Source of all values: a machine-learned model estimating the named method's output, not calculations or measurements. Some random noise has been added.

In ML-predicted r2SCAN+rVV10, the relaxed interfacial work of separation associated with the interface between Ta (110) and Al-terminated Ti2AlN (0001) containing a sheet density of 2.6e14 O atoms per cm² (remark: this method has passed no lab check, and failed one on pairs that react) is 3.3 J/m^2.
The table lists the ML-predicted r2SCAN+rVV10 work of separation (relaxed separated slabs minus the joined interface, per unit area, with the impurity on its preferred side) for the La (111)-on-TaB (111) interface carrying Cl at 7.9 atoms per nm² (remark: this method has passed no lab check, and failed one on pairs that react) as 1.64 J/m^2.
Within the ML-predicted DFT-HSE06 approximation, the binding energy (positive if they attract) (between neutral defects) for Ni on Ga's site next to interstitial Mo in zinc-blende GaSb (F-43m) takes the value 2.0 eV.
Next is an extra S atom between lattice sites bound to a dopant-vacancy complex of composition Sn4V in diamond-cubic germanium, where ML-predicted DFT-HSE06 puts the trapping energy (energy released when the neutral cluster binds one more neutral interstitial) at about 2.5 eV.
The ML-predicted DFT-r2SCAN functional places the interfacial work of separation for the Ag (001)/NbSi2 (11-21) boundary decorated with N at 12.9 atoms per nm² (remark: not checked against measurements) at about 0.82 J/m^2.
Here the interface segregation energy (lowest-energy interface site minus semiconductor bulk site) for one Hf atom in an interstitial position located at the Si (001)/RhSb boundary (remark: an idealized interface) is given by ML-predicted DFT-r2SCAN as about -3.1 eV.
Result for the Bi$_{O}$-N$_{O}$ associate in α-quartz GeO$_2$, ML-predicted DFT-HSE06 level, binding energy (positive if they attract) (between neutral defects): 2.13 eV.
Method: ML-predicted DFT-HSE06; property: cluster binding energy (isolated neutral vacancy and dopants minus the neutral cluster); structure: a single BSeV defect in diamond cubic Si; value: 3.53 eV.
The value we adopt for the ML-predicted DFT-HSE06 binding energy for neutral pair from neutral constituents (positive means attraction) of interstitial Hf next to interstitial vanadium in diamond cubic Si (Fd-3m) is 1.34 eV.
In the case of a defect pair of Ti at an interstitial site and a substitutional Fe atom in Ge, the E_bind (energy released on pairing) for neutral pair from neutral constituents from ML-predicted DFT-HSE06 is 2.6 eV.
Our ML-predicted DFT-HSE06 estimate of the total binding energy (fully separated minus clustered, neutral charge states throughout) for the dopant-decorated vacancy S2GeV in silicon is about 6.2 eV.
With exchange and correlation described by ML-predicted DFT-r2SCAN, the work of separation after relaxation for Pt (111)/Ni2B (101) with 6.3e14 F atoms per square centimetre between film and substrate (remark: not checked against measurements) is 0.54 J/m^2.
Here the incremental interstitial binding energy for interstitial vanadium bound to a cluster of four Bi substituted next to a vacancy in Ge (remark: all defects neutral) is given by ML-predicted DFT-HSE06 as 0.91 eV.
ML-predicted DFT-HSE06 puts the trap binding energy (last interstitial only, all species neutral, positive if trapped) for the vacancy-dopant cluster C2V in diamond cubic silicon with a single Co interstitial attached at about 3.8 eV.
With exchange and correlation described by ML-predicted r2SCAN+rVV10, the relaxed separation work for a layer of Pt (001) on a substrate of MgO (110) with C at a coverage of 0.15 ML sandwiched between them (remark: this method failed a lab check: a work of adhesion's change between two substrates) is 2.2 J/m^2.
Question: For the Sb_{O}-Ag_{i} complex in rutile germania (P4_2/mnm), what is the association energy (> 0 is attractive) for neutral pair from neutral constituents in ML-predicted DFT-HSE06? Answer: 2.2 eV.
If ML-predicted DFT-r2SCAN is used for the Pd interstitial at the interface that Si (001) forms with CaBi2 (remark: an idealized interface), the resulting interfacial segregation energy is -1.6 eV.
The ML-predicted DFT-r2SCAN result for the minimum segregation energy (interface minus semiconductor interior, at the most favourable site) of an extra O atom between lattice sites at the Si (001) face beneath a layer of TaIr3 (remark: an idealized interface) is -0.6 eV.
